Surrogate-model predictions

crystal	method	remark	ideal work of separation [J/m^2]
Bi2O2S (021) covered by BiOF (001)	estimated r2SCAN+rVV10	-	0.4
GeAsSe (001) covered by MgAg (100)	estimated r2SCAN+rVV10	this method failed a lab check: work of separation	1